# Learned estimates of DFT results for materials that may not exist (not calculations)

At the ML-DFT-r2SCAN level, MgCaZrO4 (Imma, No. 74) shows an effective mass of holes of 2.50 m₀. At the ML-r2SCAN+rVV10 level, Fr4MgP2 (R-3m, No. 166) shows an effective mass of holes of 1.72 m₀. According to ML-r2SCAN+rVV10, Tl4Ge5S12 (P-1, No. 2) has an effective mass of holes of 2.39 m₀. According to ML-HSE06 with spin-orbit coupling where it matters, averaged at 300 K, over all directions, C11H7N (P21) (carriers: holes) has a direction-averaged hole mass from HSE06 of 5.2 m₀. At the ML-r2SCAN+U level, Ca6YFe(BSe3)6 (R-3, No. 148) shows an effective mass of holes of 2.57 m₀. At the ML-r2SCAN+rVV10 level, B10H9Cl2HgN3 (P3, No. 143) shows an effective mass of holes of 2.22 m₀. According to ML-r2SCAN+rVV10, RbLi2BiCl6 (R-3, No. 148) has an effective mass of holes of 6.0 m₀. According to ML-r2SCAN+rVV10, NiHfS3 (C2/c, No. 15) has an effective mass of holes of 1.19 m₀. According to ML-DFT-r2SCAN, Ca10(AsO4)6S (P-3, No. 147) has an effective mass of holes of 22.2 m₀. At the ML-r2SCAN+rVV10 level, Ge11H12C11N4 (P-1, No. 2) shows an effective mass of holes of 2.35 m₀. According to ML-DFT-r2SCAN, ScInS2 (R-3m, No. 166) has an effective mass of holes of 0.291 m₀. According to ML-r2SCAN+rVV10, Rb2BaUS4 (P2/m, No. 10) has an effective mass of holes of 2.52 m₀. According to ML-r2SCAN+rVV10, Dy3Sc3CuSiSb3Se16 (Pbam, No. 55) has an effective mass of holes of 2.17 m₀. At the ML-DFT-r2SCAN level, Ti15SnO32 (P-4m2) shows an effective mass of holes of 4.0 m₀. According to ML-r2SCAN+rVV10, SrSn3Te2S2 (R-3m, No. 166) has an effective mass of holes of 0.189 m₀. According to ML-r2SCAN+rVV10, Li2ZrBr6 (P-31m) has an effective mass of holes of 1.49 m₀. At the ML-DFT-r2SCAN level, Ba3Ra2Ag10Ge5S20 (I222, No. 23) shows an effective mass of holes of 0.56 m₀. At the ML-r2SCAN+rVV10 level, C12H7Br3O (P-1) shows an effective mass of holes of 5.8 m₀. According to ML-DFT-r2SCAN, K2Li2TiIrF12 (Fm-3m, No. 225) has an effective mass of holes of 19.8 m₀. At the ML-DFT-r2SCAN level, LaTiSbO6 (P-31c, No. 163) shows an effective mass of holes of 4.3 m₀. According to ML-DFT-r2SCAN, ZnCr6Cd2S12 (Fd-3m, No. 227) has an effective mass of holes of 4.0 m₀. According to ML-DFT-r2SCAN, CaZn3(ThO3)4 (R32) has an effective mass of holes of 1.61 m₀. According to ML-r2SCAN+rVV10, La2AuGaTe5 (P4_2/m, No. 84) has an effective mass of holes of 0.56 m₀. According to ML-DFT-r2SCAN, Ag2Cd3(As2O7)2 (P-1, No. 2) has an effective mass of holes of 9.5 m₀.